Surrogate-model predictions

zinc blende ZnS (space group F-43m, no. 216), V_S-mediated Si_S diffusion, charge state -2 by ML-predicted HSE06 → migration barrier 2.87 eV
HfZrO4 (space group Pc, no. 7), defect pair of a Fe atom occupying a Hf lattice site and a Sr atom occupying a Hf lattice site (Fe_Hf–Sr_Hf), an ordered alloy by estimated HSE06 → binding energy (positive if they attract) (Fe_Hf(0) + Sr_Hf(0) → Fe_Hf–Sr_Hf(0)) 0.81 eV
GaN, defect pair of a N vacancy and the Ga self-interstitial (V_N–Ga_i) by ML-predicted HSE06 → binding energy (positive if they attract) (between neutral defects) 3.39 eV
3C-SiC (space group F-43m, no. 216), V_C-mediated Fe_C diffusion, charge state +1 by ML-estimated r2SCAN → migration barrier 5.39 eV